Output of a DFT surrogate (not simulated directly)

crystal  symmetry  case  functional  remark  transition level above valence band (0/-1) [eV]
Al₁₇O₂₁N₃  P1, no. 1  N self-interstitial (Nᵢ)  ML-r²SCAN with HSE06 band edges  further charges may be stable  3.34